Calculated results with some random noise added

Crystal & Space group & System & Theory & Remark & Result \\
\hline
monoclinic HfO2 & - & N on O's site next to Y on Hf's site & approximate HSE06 & the host may rearrange around N_O–Y_Hf(+1) & transition level for +1/-2 relative to the VBM 2.24 eV \\
HfZrO4 & Pc & C_O-H_i complex, an ordered alloy & approximate HSE06 & - & -1/-3 level relative to the VBM 4.53 eV \\
monoclinic ZrO2 & - & vacancy of O next to a vacancy of O & approximate HSE06 & - & ε(+4/+3) referenced to the valence band edge 3.4 eV \\
wurtzite AlN & P63mc & Li on the Al sublattice adjacent to Zn on the Al sublattice & approximate HSE06 & - & E(-1/-2) − E_VBM 1.65 eV \\
InGaZnO4 & P2/m & complex of Mg at a Zn site and an O atom at an interstitial site, an ordered alloy & approximate HSE06 & - & 0/-2 level relative to the VBM 2.66 eV \\
α-Al2O3 & - & gallium on the aluminum site next to hafnium in place of one aluminum atom & approximate HSE06 & some electrons of Ga_Al–Hf_Al(-3) may be the host's own & ε(-1/-3) referenced to the valence band edge 7.88 eV \\
4H-SiC & P63mc & complex of one Cl atom in place of a host C atom and Ti on the Si sublattice at nearest-neighbour separation & approximate HSE06 & - & ε(+3/+2) referenced to the valence band edge 1.28 eV \\
β-Si3N4 & - & vacancy on the silicon site paired with an O_i interstitial & approximate HSE06 & v_Si–O_i(-1) can rearrange into a lower defect; v_Si–O_i(-2) can rearrange into a lower defect; v_Si–O_i can rearrange into a lower defect & ε(-1/-2) above the valence band maximum 2.55 eV \\